Estimates, from a fitted model

# ML-estimated lattice constant a [Å]; ML-estimated highest phonon frequency [cm⁻¹]; ML-estimated incompressibility [GPa]
C6Ca2MgN6O6 (R-3): 7.4 1800 71
Ni0.76Co0.24Cu0.01As0.98SeS0.01 (Pa-3): 6.5 300 101
Ba3In2S5F2 (I4/mmm): 4.60 390 52
TbMgPt2 (Fm-3m): 6.5 240 123
MnSnH12Cl6O6 (R-3): 10.1 2500 18.1
Mn2NbGa (Fm-3m): 6.09 260 129
Gd26In9Ni8 (P4/mbm): 9.7 170 53
BaSi0.8Ti0.2O3 (P4mm): 7.6 1000 80
Y0.3Zr0.7O1.91 (Fm-3m): 6.8 770 167
LaNiGe3 (I4mm): 4.36 260 96
KS13 (Fm-3c): 13.1 550 10.9
ordered Cs0.5Na0.5Cl (Fm-3m): 6.7 180 19.1
pyrochlore Lu2Pt2O7: 9.9 700 227
CuTi1.84Co0.16S4 (Fd-3m): 10.7 400 101
EuFe2Sb2 (I4/mmm): 4.20 230 36.2
SrHg(SInN)4 (I-4): 8.3 650 72
MgDy2Se4 (Fd-3m): 11.6 250 61
Al3CoFePt (Pm-3m): 3.51 390 178
GdV6Ge6 (P6/mmm): 5.40 360 148
Hf2C5 (P4/mbm): 5.42 1400 193
LiCdAs (P4/nmm): 5.94 270 52
Na2FeAg3Cd4 (I4/mmm): 8.2 210 54
MgH1.62F0.38 (P42/mnm): 4.52 1500 62
NaSrBa2Cl7 (Fd-3m): 10.1 250 28.8